ML-r2SCAN meta-GGA predicts that the (010) surface of Pd3Au2Sb (Cmmm) has an electron work function of 4.88 eV. an ML model of the study of a defect (r2SCAN+rVV10, against HSE06's band edges) gives an interstitial P atom in rhombohedral Na3GdI3Cl3 (R3) (remark: further charges may be stable) a formation energy of the defect with the Fermi level at mid-gap, under growth conditions that favour it of 2.80 eV. ML-r2SCAN+rVV10 predicts that the (1 0 0) face of tetragonal Ag2ZnSiTe4 (I-42m) has an ionisation energy of 5.11 eV. ML-r2SCAN on a learned potential's paths gives interstitial O diffusion in hexagonal SnO (P-62m) (path: the easiest) a diffusion barrier of 0.63 eV.